ML-r²SCAN with hybrid band edges gives Al0.7Y0.3O0.91N0.39/Ge (remark: a learned potential made the glass; this method failed a lab check) a ΔE_c (barrier for electrons) of 2.25 eV.

ML-r²SCAN+U gives a (1 -1 0)-oriented surface of triclinic Cs7Cu7W6O32 (P-1) (from the bulk band edges) an ionization energy of 5.81 eV.

ML-HSE06 + SOC gives a GaSb0.4375P0.5625/Hg0.3125Zn0.6875S0.0625Se0.9375 heterostructure, pseudomorphic on Ge(110) (remark: this method failed a lab check) a CBM of Hg0.3125Zn0.6875S0.0625Se0.9375 relative to GaP0.5625Sb0.4375 of -0.69 eV.

ML-r²SCAN+rVV10 with HSE06 band edges predicts that Fm-3m NaBr(110) on C2/m MgMoO4(010) has a VBM of NaBr relative to MgMoO4 of 1.07 eV.

ML-DFT-r2SCAN predicts that trigonal Co2NiPt4Cu2 (P-3m1) has an estimated bandgap of 0.00 eV.

ML-DFT-r2SCAN predicts that trigonal CaMgCu2Ge2 (P-3m1) has a rigidity modulus of 43.6 GPa.

ML-r²SCAN+rVV10 predicts that the (100) surface of TlAgH2IF3 (Pmm2) has a surface energy γ of 0.24 J m-2.

ML-r²SCAN+rVV10 gives the (001) surface of Al5Sn2Te2 (P4/nmm) a surface energy γ of 0.21 J m-2.